Within ML-r²SCAN, SrMo2O7 (P21) is found to have a static relative permittivity of 7.0.
Ga3RhO6 (Cm) was studied in ML-r²SCAN+rVV10, where its static relative permittivity equals 11.0.
Na2CrO3 (Cc) was studied in ML-r²SCAN and r²SCAN+rVV10, where its static relative permittivity equals 8.3.
Th3V14W2O47 (P3m1) was studied in ML-r²SCAN+U and HSE06, where its static relative permittivity equals 13.6.
Within ML-r²SCAN and HSE06, ZnMnGa4S8 (C2) is found to have a static relative permittivity of 8.2.
Within ML-r²SCAN, Sr2PtHfO6 (P21/c) is found to have a static relative permittivity of 17.9.
Nd2ReO5 (C2/c) was studied in ML-HSE, where its static relative permittivity equals 20.2.
C2H8BrN (C2/c) was studied in ML-r²SCAN and r²SCAN+rVV10, where its static relative permittivity equals 4.68.
Nd2GaW3N9 (R3c) was studied in ML-r²SCAN, where its static relative permittivity equals 57.4.
cubic Yb2O3 was studied in ML-r²SCAN0, where its static relative permittivity equals 11.8.
CaSbF7 (P-1) was studied in ML-r²SCAN, where its static relative permittivity equals 6.01.
Zn4Sc6O13 (P-1) was studied in ML-r²SCAN, where its static relative permittivity equals 15.2.
Bi2As2O5S (P-1) was studied in ML-r²SCAN+D4, where its static relative permittivity equals 23.5.
Within ML-r²SCAN, Cd2TeH2C2O5 (C2/m) is found to have a static relative permittivity of 8.0.
Within ML-PBEsol+U, EuGaO3 (Pnma) is found to have a static relative permittivity of 22.4.
ordered LiAlSe1.5S0.5 (C2) was studied in ML-r²SCAN, where its static relative permittivity equals 6.8.
SmGdO3 (Pnma) was studied in ML-r²SCAN+U and HSE06, where its static relative permittivity equals 32.1.
Na2TlHf6N9 (P-31m) was studied in ML-r²SCAN, where its static relative permittivity equals 36.6.
Within ML-r²SCAN, ordered CuGa0.5In0.5S2 (I-42m) is found to have a static relative permittivity of 10.8.
AgMg2GaS4 (I-42m) was studied in ML-r²SCAN and r²SCAN+rVV10, where its static relative permittivity equals 7.2.
Within ML-r²SCAN+U and HSE06, Ni2ZrTiO6 (R3) is found to have a static relative permittivity of 20.3.
Within ML-r²SCAN, Cr(TeO3)F (P21/c) is found to have a static relative permittivity of 10.1.
Within ML-r²SCAN, NaGeNbO5 (P21/c) is found to have a static relative permittivity of 18.5.
Within ML-r²SCAN+U and HSE06, cubic perovskite RbUO3 is found to have a static relative permittivity of 18.0.
Within ML-r²SCAN, Mg8ZrTiSn7Ge2N20 (P-1) is found to have a static relative permittivity of 19.6.
Within ML-r²SCAN, Gd2B2MoO9 (P1) is found to have a static relative permittivity of 12.0.
Within ML-r²SCAN+U and HSE06, Sc3Cr3Fe14As3O34 (C2) is found to have a static relative permittivity of 15.0.
Ba2Er2Se5 (Cm) was studied in ML-r²SCAN and r²SCAN+rVV10, where its static relative permittivity equals 15.1.
Sr4AlMoO8 (Cmmm) was studied in ML-r²SCAN+U, with HSE06's ε∞, where its static relative permittivity equals 20.6.
Within ML-r²SCAN, FeZnCl4 (Pmna) is found to have a static relative permittivity of 5.91.
Within ML-r²SCAN and HSE06, AgNpO2(SeO3) (P-1) is found to have a static relative permittivity of 10.3.
HoCdRhO4 (Imma) was studied in ML-r²SCAN+U and HSE06, where its static relative permittivity equals 11.2.